Machine-learning estimates for real and hypothetical materials (not calculations).

RbP3O8 [P3_121, #152] by ML-DFT (r2SCAN) => energy of zero-point lattice vibrations 98 meV per atom
AgCs [P2_13, #198] by ML-DFT (r2SCAN) => energy of zero-point lattice vibrations 12.1 meV per atom
In3CuP2Te2 [P-4m2, #115] by ML-DFT (r2SCAN) => energy of zero-point lattice vibrations 29.5 meV per atom
KNaAsH [P21/m] by ML-DFT (r2SCAN) => energy of zero-point lattice vibrations 57.2 meV per atom
ordered Rb0.5Na2Li0.5AlH6 [R-3m, #166] by ML-DFT (r2SCAN) => energy of zero-point lattice vibrations 123 meV per atom
CrAgSiSe4 [Imma, #74] by ML-DFT (r2SCAN) => energy of zero-point lattice vibrations 32.5 meV per atom
CaAc2ZrO6 [P21/c] by ML-DFT (r2SCAN) => energy of zero-point lattice vibrations 52.4 meV per atom
Bi2CoFeCrF14 [P2_1/m, #11] by ML-r2SCAN+U => energy of zero-point lattice vibrations 48.3 meV per atom
Sr2ScGaSe5 [Cmc21] by ML-DFT (r2SCAN) => energy of zero-point lattice vibrations 26.0 meV per atom
Ba2YInSe4Br2 [P4/mmm] by ML-DFT (r2SCAN) => energy of zero-point lattice vibrations 19.9 meV per atom
Ag2MgCr2O8 [Amm2] by ML-DFT (r2SCAN) => energy of zero-point lattice vibrations 66.9 meV per atom
CsKRbSb [P-3m1] by ML-r2SCAN+rVV10 => energy of zero-point lattice vibrations 12.9 meV per atom
Fr2BeBr4 [Pnma] by ML-DFT (r2SCAN) => energy of zero-point lattice vibrations 23.5 meV per atom
CuGeSe3 [P2_1/c, #14] by ML-DFT (r2SCAN) => energy of zero-point lattice vibrations 28.0 meV per atom
CuBeSrO3 [Imm2, #44] by ML-DFT (r2SCAN) => energy of zero-point lattice vibrations 71.5 meV per atom
TiCaF6 [C2/m, #12] by ML-DFT (r2SCAN) => energy of zero-point lattice vibrations 52.5 meV per atom
Hg3Mg6SrBa2Te12 [P-43m, #215] by ML-r2SCAN+rVV10 => energy of zero-point lattice vibrations 21.8 meV per atom
Ta3NC [Cmcm] by ML-DFT (r2SCAN) => energy of zero-point lattice vibrations 60.4 meV per atom
Zn2MnF6 [C2/m] by ML-DFT (r2SCAN) => energy of zero-point lattice vibrations 46.5 meV per atom
Al2ZnCl8 [C2/m, #12] by ML-r2SCAN+rVV10 => energy of zero-point lattice vibrations 38.4 meV per atom
PdSrSi [P2_13, #198] by ML-DFT (r2SCAN) => energy of zero-point lattice vibrations 31.4 meV per atom
PtSO4 [Pccm] by ML-DFT (r2SCAN) => energy of zero-point lattice vibrations 95 meV per atom
Tc3Ca2O8 [C2/m, #12] by ML-DFT (r2SCAN) => energy of zero-point lattice vibrations 68.2 meV per atom
IrBeB3 [Pmn21] by ML-DFT (r2SCAN) => energy of zero-point lattice vibrations 97 meV per atom